Surrogate-model predictions

| Crystal | Theory | Remark | Work of separation [J/m²] |
|---|---|---|---|
| Zr2Ni(110) grown on RuAl2(001) | ML-r2SCAN+rVV10 | this method failed a lab check: work of separation | 3.45 |
| TiN(001) on a β-gallia-type Ga2O3(100) substrate | ML-r2SCAN+rVV10 | this method failed a lab check: a work of adhesion's change between two substrates | 0.79 |
| MgGeN2(100) grown on BiTaO4(110) | ML-r2SCAN+rVV10 | - | 1.75 |
| Pnnm InS(010) on R-3m GaGeTe(0001) | ML-r2SCAN+rVV10 | - | 0.24 |
| NiTe2(0001) grown on V(110) | ML-r2SCAN+rVV10 | - | 2.67 |
| Pm-3m ScPt3(110) on Im-3m W(110) | ML-r2SCAN+rVV10 | - | 5.2 |
| LaZn5(0001) grown on Ti2AlN(0001) | ML-r2SCAN+rVV10 | - | 3.9 |
| PaN(100) grown on TbN(100) | ML-r2SCAN+rVV10 | this method failed a lab check: work of separation | 3.47 |